LaTe (100) (Fm-3m) contact on BeF2 (01-11) (P3121), fit 2 by ML-r²SCAN+rVV10 with HSE06 band edges (remark: this method failed a lab check) => Schottky barrier to the conduction band 2.36 eV
a-BaAlSiPOx (Ba:Al:Si:P = 58:19:14:9) by ML-r²SCAN with HSE06's shift (remark: a learned potential made the glass; this method failed a lab check) => estimated Eg (Tauc) 5.13 eV
Rh (111) (Fm-3m) contact on CoAsS (010) (Pca21) by ML-r²SCAN+rVV10 with HSE06 band edges (remark: this method failed a lab check) => Schottky barrier to the conduction band 0.74 eV
AgAl6Au2Te21V6 [P-3m1] by ML-r²SCAN+rVV10 => K0 35.7 GPa
Mn5O4Se [P63/mmc] by ML-r²SCAN, quasi-harmonic to first order => r²SCAN orientation-averaged coefficient of linear thermal expansion at 300 K 13.3 ppm/°C
K0.5Ag0.5TaO3–BaZr0.75Ti0.25O3 heterointerface, strained to LaInO3 (001) by an ML model of a dielectric-dependent hybrid with spin–orbit coupling (remark: this method failed a lab check) => CBM of BaZr0.75Ti0.25O3 relative to K0.5Ag0.5TaO3 0.49 eV
a-Zr-Hf-O-N (cation ratio Zr:Hf = 56:44, N/(N+O) = 0.08) by ML-r²SCAN with HSE06's shift (remark: a learned potential made the glass; this method failed a lab check) => estimated Eg (Tauc) 4.19 eV
a-Lu0.6P0.4O1.9 on top of GaN by ML-r²SCAN with hybrid band edges (remark: a learned potential made the glass; this method failed a lab check) => conduction band offset (Lu0.6P0.4O1.9 relative to GaN) 3.14 eV